Approximate values: calculated results with some random noise added.

In this work, the segregation energy from the bulk for the In-doped a-Ti₀.₅₀Si₀.₅₀/Si contact (sample 7, dopant on Si site 1 in plane 3, with 4 Si neighbors) at the approximate r2SCAN (VASP, unrelaxed) level is about -0.55 eV.
The segregation energy from the bulk obtained with approximate HSE06 (VASP, unrelaxed) for Al replacing Ge in layer 3 at an amorphous Ti₀.₃₃(Si,Ge)0.67 contact to Si₀.₅Ge₀.₅ (sample 4, site 4, nearest neighbours: 1 Ti, 1 Ge, 3 Si) is -1.1 eV.
Going by approximate r2SCAN (VASP, relaxed), the segregation energy from the bulk for the B-doped a-Ni₀.₅₀Si₀.₅₀/Si contact (sample 1, dopant on Si site 3 in plane 3, with 4 Si neighbors) should be -0.34 eV.
The approximate HSE06 + spin-orbit coupling number for the segregation energy from the bulk of the As-doped a-Co₀.₅₀Si₀.₅₀/Si contact (sample 2, dopant on Si site 1 in plane 2, with 4 Si neighbors) is -1.03 eV.
For the segregation energy from the bulk of Se for Si in the film (site 1, with 3 Ge and 1 Si as neighbours) at a contact of amorphous Ti0.50(Si,Ge)0.50 on Si0.5Ge0.5, wide sample 6, approximate r2SCAN (VASP, unrelaxed) yields about -1.85 eV.
Density functional theory with approximate r2SCAN (VASP, relaxed, k points: 4) puts the segregation energy from the bulk for Ga for Ge in plane 3 (site 3, with 2 Ge and 2 Si as neighbours) at a contact of amorphous Ti0.50(Si,Ge)0.50 on Si0.5Ge0.5, sample 10 at about -0.13 eV.
The approximate r2SCAN (VASP, unrelaxed, k points: 4) functional places the segregation energy from the bulk for the arsenic impurity occupying germanium site 3 in plane 2, surrounded by 1 Ge and 3 Si, at an amorphous Ti₀.₃₃(Si,Ge)0.67 contact on Si₀.₅Ge₀.₅ (sample 3) at -0.72 eV.
For the In-doped a-Mo₀.₃₃Si₀.₆₇/Si contact (sample 4, dopant on Si site 4 in plane 4, with 4 Si neighbors), the segregation energy from the bulk at the approximate r2SCAN (VASP, relaxed, spin orbit: False) level of theory is -0.30 eV.
Question: For the P-doped a-Co₀.₅₀Si₀.₅₀/Si contact (sample 2, dopant on Si site 3 in plane 4, with 4 Si neighbors), what is the segregation energy from the bulk in approximate HSE06 (VASP, unrelaxed, k points: 4)? Answer: -0.56 eV.
Property: segregation energy from the bulk; system: substitutional Ga on Si site 1 (2 Ti and 4 Si neighbors) in the film of the amorphous Ti₀.₅₀Si₀.₅₀/Si contact (sample 6); approximate r2SCAN (Ansatz, on VASP's structure, k points: 4) value: -1.1 eV.
Approximate r2SCAN (VASP, relaxed) predicts the segregation energy from the bulk for the B-doped a-Ti₀.₅₀Si₀.₅₀/Si contact (sample 26, dopant on Si site 2 in plane 3, with 4 Si neighbors) to be -0.79 eV.
Applied to In for Si in plane 1 (site 1, with 3 Ti, 2 Ge and 1 Si as neighbours) at a contact of amorphous Ti0.62(Si,Ge)0.38 on Si0.5Ge0.5, sample 3, approximate HSE06 + spin-orbit coupling gives the segregation energy from the bulk as about -1.3 eV.
For a system consisting of the In-doped a-Ti₀.₅₀Si₀.₅₀/Si contact (sample 8, dopant on Si site 3 in plane 5, with 4 Si neighbors), the approximate r2SCAN (VASP, unrelaxed, k points: 4, spin orbit: False) segregation energy from the bulk is about -0.5 eV.
Question: For substitutional C on Si site 12 (8 Ti and 1 Si neighbors) in the film of the amorphous Ti₀.₅₀Si₀.₅₀/Si contact (sample 18), what is the segregation energy from the bulk in approximate r2SCAN (Ansatz, on VASP's structure, k points: 4)? Answer: about 0.24 eV.
With exchange and correlation described by approximate HSE06 + spin-orbit coupling, the segregation energy from the bulk for sulfur replacing silicon at site 3 (surrounded by 6 Ti and 2 Si) in atomic plane 1 of sample 11 of an amorphous Ti₀.₅₀Si₀.₅₀ contact on silicon is about -2.87 eV.
We report the approximate r2SCAN (VASP, relaxed) segregation energy from the bulk for substitutional Sn on Si site 1 (3 Ge and 1 Si neighbors) in layer 1 of the a-Ti₀.₅₀(Si,Ge)0.50/Si₀.₅Ge₀.₅ interface (sample 15) as about -0.63 eV.
